Estimates for ideal, clean interfaces

[estimated r2SCAN+rVV10] monoclinic Ni3Sn4(20-1) on a cubic Nb3Sn(100) substrate: work of separation (WoS) = 3.11 J m⁻²
[estimated r2SCAN+rVV10] I4/mmm Ca4As2O(101) on Fm-3m PbS(100): work of separation (WoS) = 0.98 J m⁻²
[estimated r2SCAN+rVV10] cubic ZnSe2(110) on a rhombohedral KYS2(10-14) substrate: work of separation (WoS) = 0.51 J m⁻²
[estimated r2SCAN+rVV10] P4/mmm PdHg(111) on Im-3m Cs(100): work of separation (WoS) = 1.33 J m⁻²